All values below are estimates from a machine-learned model of what the named method would give, not calculations or measurements. Some random noise has been added.

For a single Pd interstitial adjacent to a substitutional Co atom in C (Fd-3m), the pairing energy (isolated neutral defects minus neutral pair, positive if bound) expected from ML-predicted HSE06 is about 4.7 eV.
The ML-predicted HSE06 result for the neutral-state binding energy of the W-on-Sc substitution paired with the O vacancy at nearest-neighbour distance in Sc2O3 (Ia-3) is -0.07 eV.
Turning to Si substituting for P immediately neighbouring an extra Ru atom between lattice sites in zinc-blende InP (remark: all defects neutral), the ML-predicted HSE06 pairwise binding energy amounts to about 1.8 eV.
Property: work of separation after relaxation; system: Cd(0001) deposited over 8.3e14 S atoms per square centimetre on ReB2(10-10) (rhenium diboride structure) (remark: this method has passed no lab check, and failed one on pairs that react); ML-predicted r2SCAN+rVV10 value: 0.6 J/m2.
